Estimates, from a fitted model

For each compound: ML-estimated lattice constant a [angstroms]; ML-estimated temperature of fusion [K]
Pb$_{0.89}$TeCd$_{0.11}$ [No. 225] is 6.95, 1100
Pr$_{2}$AlCrO$_{6}$ [No. 167] is 6.244, 2500
PbIn$_{12}$O$_{20}$ [No. 197] is 9.74, 1800
SrKSb [No. 189] is 8.51, 1300
CeNi$_{0.02}$Cu$_{2.18}$Ge$_{2}$ [No. 139] is 4.137, 1500
Sr$_{3}$Ga$_{2}$P$_{6}$H$_{6}$O$_{18}$ [No. 148] is 9.46, 970
indium trichloride [No. 167] is 6.297, 720
Te0.714Ge0.8094Si0.0426P0.434 [Pm-3m] is 6.033, 840